Machine-learning estimates (not simulated directly):

Q: What does ML-r²SCAN+U give for FeTiSnO6 [#102]?
A: The effective mass of electrons is 3 mₑ.

Q: What does ML-DFT (r2SCAN) give for NiZnVF6 [P42nm]?
A: The effective mass of electrons is 1.0 mₑ.

Q: What does ML-r²SCAN+U give for AgSr2CrF8 [P21/c]?
A: The effective mass of electrons is 6 mₑ.

Task: estimate the ML-DFT (r2SCAN) result for Rb4V3Co3Pb2O16 [#2].
Answer: effective mass of electrons 26 mₑ

Task: estimate the ML-HSE06 with spin-orbit coupling where it matters, over all directions result for In2Sn3S7 [P21/m].
Answer: effective mass of electrons 0.5 mₑ

Task: estimate the ML-r²SCAN+rVV10 result for CaDy2O4 [Fd-3m].
Answer: effective mass of electrons 0.5 mₑ

Task: estimate the ML-r²SCAN+U result for TiGe6NbMoF24 [C2/c].
Answer: effective mass of electrons 31 mₑ

Q: What does ML-r²SCAN+U give for BiFe3O6 [#6]?
A: The effective mass of electrons is 5 mₑ.

Task: estimate the ML-DFT (r2SCAN) result for AgPdCl3 [#161].
Answer: effective mass of electrons 3 mₑ

Q: What does ML-DFT (r2SCAN) give for Na4GeO3 [#9]?
A: The effective mass of electrons is 1.5 mₑ.

Task: estimate the ML-r²SCAN+U result for CaMn(SbO4)2 [#166].
Answer: effective mass of electrons 4 mₑ

Task: estimate the ML-DFT (r2SCAN) result for ScTa6TlMo2O23 [P-3m1].
Answer: effective mass of electrons 1.3 mₑ

Task: estimate the ML-r²SCAN+rVV10 result for H19C17N17O7 [P63cm].
Answer: effective mass of electrons 15 mₑ

Task: estimate the ML-r²SCAN+rVV10 result for Cs2KScBr6 [Fm-3m].
Answer: effective mass of electrons 5 mₑ

Task: estimate the ML-DFT (r2SCAN) result for SrHfN2 [#129].
Answer: effective mass of electrons 0.4 mₑ

Q: What does ML-r²SCAN+rVV10 give for La3BiTe6 [#36]?
A: The effective mass of electrons is 0.7 mₑ.